Estimates from a network trained on simulations (not first-principles results):

Compound  Space group  System  Functional  Remark  Result
Si0.87La0.1Al0.03O1.53N0.27 glass  -  -  ML-r²SCAN  a learned potential made the glass  estimated Eg including tail states 3.65 eV
rhombohedral Na2Hf(OH)6  No. 148  (4-1-32)-oriented surface, from the bulk band edges  ML-r²SCAN+rVV10  -  E_vac − E_VBM 5.78 eV
hexagonal HgZn3S4  No. 186  (10-10)-oriented surface  ML-r²SCAN  -  E_vac − E_VBM 6.07 eV
Rb2LaYS4  P2/m  Rb and Y on each other's sites, charge: 0  ML-r²SCAN+rVV10  -  energy required to interchange two atoms on nearby lattice sites 1.94 eV
Al0.4375Ga0.5625As/GaAs, strained to InP (001)  -  -  ML-HSE06 with spin–orbit coupling  this method failed a lab check  barrier height for holes going from Al0.4375Ga0.5625As to GaAs -0.25 eV
Fe3Al(110) contact to SiGe(110)  -  -  ML-r²SCAN+rVV10 with HSE06 band edges  this method failed a lab check  electron Schottky barrier 0.63 eV
orthorhombic Ti2VH6  No. 71  (103)-oriented surface  ML-r²SCAN  -  work function φ 4.00 eV
monoclinic CaMnTi(PO4)3  No. 9  -  ML-r²SCAN+U and HSE06  -  low-frequency dielectric constant 11.2
RbBr(110)/Gd2Ti2O7(110), fit 2  -  -  ML-r²SCAN+rVV10  this method failed a lab check  separation work 0.40 J/m^2
monoclinic SiGe7Se12S4  No. 3  -  ML-r²SCAN  -  low-frequency dielectric constant 8.2
Fm-3m Co2MnSi(110) on Pmmn TaNi3(010)  -  -  ML-r²SCAN+rVV10  this method failed a lab check  separation work 4.69 J/m^2
rhombohedral Ba6SrZr(BO3)6  No. 148  yttrium at the strontium position (Y_Sr), under the most favorable growth conditions for the defect  ML-r²SCAN with HSE06 band edges  further charges may be stable  formation energy with the Fermi level at midgap -0.94 eV
tetragonal Rb2ZnSiSe4  No. 82  iodine at the selenium position (I_Se)  ML-DD-RSH-CAM  further charges may be stable  (+1/0) level relative to the valence band maximum 2.93 eV
rhombohedral LiI  No. 160  -  ML-r²SCAN+rVV10  -  compression modulus 17.1 GPa
Hf2Pd2InSb  I-42d  Hf vacancy  ML-HSE06  further charges may be stable  (0/−1) level relative to the valence band maximum 0.24 eV
tetragonal ZrCu  No. 129  -  ML-r²SCAN  -  room-temperature resistivity 21.7 μΩ·cm